Neural-network predictions for possibly hypothetical materials

We ran ML-r²SCAN+rVV10 on Sb₃I₄Br₂Cl₃ in P1̄ and found that its electron effective mass is 0.9 m_0.
We ran ML-r²SCAN+rVV10 on CaCdI₄ in C2/m and found that its electron effective mass is 0.5 m_0.
We ran ML-r²SCAN+rVV10 on SrLa₂Sn₂S₈ in Cc and found that its electron effective mass is 2.2 m_0.
When KSrGeNbO₆ in Cc is calculated with ML-r2SCAN, the electron effective mass is 1.4 m_0.
We ran ML-r2SCAN on SrLa₃SbSe₄ in R3 and found that its electron effective mass is 0.6 m_0.
We ran ML-HSE06 with spin-orbit coupling where it matters, over all directions on B₅AsN₄ in P2₁ (carriers: electrons) and found that its electron effective mass is 0.5 m_0.
When MgGaTiO₄ in P4₁22 is calculated with ML-r²SCAN+U, the electron effective mass is 4 m_0.
When MgAgBiSe₃ in Pnma is calculated with ML-r2SCAN, the electron effective mass is 0.4 m_0.
When RbBaPO₄ in P2₁/c is calculated with ML-r2SCAN, the electron effective mass is 0.5 m_0.
We ran ML-r2SCAN on Pu(PoO3)2 in P21/c and found that its electron effective mass is 22 m_0.
When Sr(AsF6)F in P-1 is calculated with ML-r2SCAN, the electron effective mass is 1.0 m_0.
When BeCd7Se8 in F-43m is calculated with ML-r2SCAN, the electron effective mass is 0.12 m_0.
We ran ML-r²SCAN+U on Nb2Cr3Fe5Ag6O22 in Cm and found that its electron effective mass is 10 m_0.
We ran ML-r²SCAN+rVV10 on C₁₄H₁₅Cl₂N₃Cd in P1̄ and found that its electron effective mass is 7 m_0.
When Sc28P3N37 in Pnma is calculated with ML-r2SCAN, the electron effective mass is 1.2 m_0.
When Ba4SrTlI11Cl in Pm is calculated with ML-r²SCAN+rVV10, the electron effective mass is 1.7 m_0.
We ran ML-r²SCAN+rVV10 on Rb4Hf5O12 in P-3 and found that its electron effective mass is 1.1 m_0.
We ran ML-r²SCAN+rVV10 on CsAgYBr₅ in C2/c and found that its electron effective mass is 0.7 m_0.
We ran ML-r²SCAN+rVV10 on Rb2PtSn2 in Cmcm and found that its electron effective mass is 0.4 m_0.
When K₄V₂O₇ in P6₃/mmc is calculated with ML-r2SCAN, the electron effective mass is 7 m_0.
When Mg₈Ge₈As₁₂P₃N in C2 is calculated with ML-r²SCAN, without spin-orbit coupling, over all directions, the electron effective mass is 0.16 m_0.
We ran ML-r2SCAN on Sm3WO6(InO3) in P3 and found that its electron effective mass is 4 m_0.
When Rb₂BaV₂O₇ in P2₁/c is calculated with ML-r2SCAN, the electron effective mass is 15 m_0.
When C20H28Cl2CoN8O12 in P-1 is calculated with ML-r²SCAN+rVV10, the electron effective mass is 14 m_0.
When Th₃As₄ in I4̄3d is calculated with ML-HSE06 with spin-orbit coupling where it matters, over all directions, the electron effective mass is 0.3 m_0.
We ran ML-r2SCAN on Rb₂TlBiF₆ in P2₁/c and found that its electron effective mass is 0.9 m_0.
We ran ML-r2SCAN on CuIn2S3Cl in R-3m and found that its electron effective mass is 0.22 m_0.
We ran ML-r²SCAN, without spin-orbit coupling, over all directions on K₂MgSiSe₄ in C2 and found that its electron effective mass is 0.5 m_0.
We ran ML-r2SCAN on Cs₂KNp₃O₁₂ in R3̄m and found that its electron effective mass is 17 m_0.
We ran ML-r²SCAN+rVV10 on Fr₃K₂H₅ in C2/m and found that its electron effective mass is 0.5 m_0.
When SnPd2O6 in P-31m is calculated with ML-r2SCAN, the electron effective mass is 0.9 m_0.
When Ag₂In₂TeSe₃ in C2 is calculated with ML-r²SCAN+rVV10, the electron effective mass is 0.08 m_0.